1. hafnium tin arsenide Hf<sub>2</sub>SnAs<sub>3</sub> (space group P-4m2, No. 115): ML-r²SCAN atomisation energy per atom 4.8 eV per atom
2. silver platinum titanium oxide AgPtTiO<sub>6</sub> (space group P-31c, No. 163): ML-r²SCAN Debye temperature from the first moment of the phonon density of states 675 K